Estimates, from a fitted model

# ML-estimated atomic volume [Å³]; ML-estimated energy of formation [eV/atom]
C2BIr2: 10.24 0.11
Co2Sr3Br2O5: 16.34 -2.3
CaZnTe2O7: 12.86 -1.8
CeP2: 21.4 -1.2
As0.95P0.05: 22.6 0.01
Y3LiO5: 13.13 -3.6
Cr2Zn3SiPb3O14: 14.43 -1.8
BFeCl6: 24.5 -1.1
Zn2Ca8GeN8: 15.88 -0.9
Ba1.95Sr0.05Nb6Te2O21: 14.50 -2.6
YCrN: 14.17 -1.1
Sr0.95Ca0.05MnO3: 11.53 -2.6
La2SiO4CN2: 13.65 -2.6
Cr3RhC2: 10.02 -0.17
YbCa2B2ClO6: 13.30 -3.2
H10O4NBrF2: 9.79 -1.0
monoclinic Ni11N8 (C2/c, monoclinic): 9.35 0.05
H2N3Se2: 15.01 0.34
KNaCuSi4Te0.1O9.9: 13.55 -2.7
Fe9Zn7Sb8: 17.32 -0.09
AsCNO2F2: 14.61 -1.2
tetragonal Cr2SnV (I4/mmm, tetragonal): 14.70 -0.05
monoclinic KPrW2O8 (C2/c, monoclinic): 13.86 -2.7
LuNi2SbSe6: 21.9 -0.71
AlNaH8N4: 9.58 -0.49
monoclinic Al5NdIS11 (P21/c, monoclinic): 24.2 -1.3
Ba2Ce0.5Pr0.5Cu3O6.92: 13.88 -2.1
P2PbSe4: 25.0 -0.22
Pb2Na4As2CO7: 16.40 -1.5
ScLi3As2: 16.42 -1.0
orthorhombic Hf2.94Mn0.06GaN (Cmcm, orthorhombic): 16.31 -1.1
SnBiLiS3: 22.8 -0.69